{"compound": "tetragonal AgHg2AlTe4", "space_group": "No. 121", "system": "Al-site Mg (Mg_Al)", "method": "ML-DFT-HSE06", "remark": "further charges may be stable", "transition level above valence band (0/-1) [eV]": 0.0}
{"compound": "Ra2NpN3", "space_group": "Cmme", "system": "Np on Ra's site", "method": "ML-DD-RSH-CAM", "remark": "further charges may be stable", "transition level above valence band (0/-1) [eV]": 1.6}
{"compound": "Rb2Te3", "space_group": "Pnma", "system": "Sb on Te's site", "method": "ML-DD-RSH-CAM", "remark": "further charges may be stable", "transition level above valence band (0/-1) [eV]": 1.1}
{"compound": "Cu2MgSiSeS3", "space_group": "Cm", "system": "As on S's site", "method": "ML-DFT-HSE06", "remark": "further charges may be stable", "transition level above valence band (0/-1) [eV]": 1.0}
{"compound": "monoclinic SiAs2Se5", "space_group": "No. 14", "system": "vacancy on the Se sublattice (V_Se)", "method": "ML-DD-RSH-CAM", "remark": "further charges may be stable", "transition level above valence band (0/-1) [eV]": 2.2}
{"compound": "HfO2", "space_group": "P21/c", "system": "N on O's site", "method": "ML-r2SCAN with HSE06 band edges", "remark": "further charges may be stable", "transition level above valence band (0/-1) [eV]": 2.1}
{"compound": "cubic Ag3Sn2Ge3P6", "space_group": "No. 217", "system": "P-site C (C_P)", "method": "ML-DD-RSH-CAM", "remark": "further charges may be stable", "transition level above valence band (0/-1) [eV]": 0.0}
{"compound": "orthorhombic CdSnAsP", "space_group": "No. 24", "system": "P-site Ge (Ge_P)", "method": "ML-r2SCAN+rVV10 with HSE06 band edges", "remark": "further charges may be stable", "transition level above valence band (0/-1) [eV]": 0.2}
{"compound": "Ca3In2As4", "space_group": "C2/c", "system": "In on Ca's site", "method": "ML-DD-RSH-CAM", "remark": "further charges may be stable", "transition level above valence band (0/-1) [eV]": 0.6}
{"compound": "SnO2", "space_group": "Pbcn", "system": "Al on Sn's site", "method": "ML-DFT-HSE06", "remark": "further charges may be stable", "transition level above valence band (0/-1) [eV]": 1.2}
{"compound": "BeCN2", "space_group": "I-4m2", "system": "Au on Be's site", "method": "ML-r2SCAN with HSE06 band edges", "remark": "further charges may be stable", "transition level above valence band (0/-1) [eV]": 1.7}
{"compound": "RbSnTe4Pb4", "space_group": "Pnna", "system": "Rb vacancy", "method": "ML-r2SCAN with HSE06 band edges", "remark": "further charges may be stable", "transition level above valence band (0/-1) [eV]": 0.0}